{"formula": "W2InTa4RbSe12", "sg": "Cmm2", "case": "antimony on the tungsten site (SbW), at the chemical potential limit most favorable to the defect", "xc": "ML-r2SCAN with HSE06 band edges", "remark": "further charges may be stable", "defect formation energy E^f for a mid-gap Fermi level [eV]": 1.80}
{"formula": "a-(B2O3)0.389(BaO)0.611", "xc": "ML-r²SCAN", "remark": "a learned potential made the glass", "static relative permittivity εr": 10.1}
{"formula": "Au3Dy2B6", "sg": "Cmmm", "xc": "ML-r²SCAN", "shear modulus G [GPa]": 86}
{"formula": "largely disordered ReTl on amorphous HfSiO4", "xc": "ML-r²SCAN", "remark": "a learned potential made the glass", "W_sep (unrelaxed) [J m-2]": 0.42}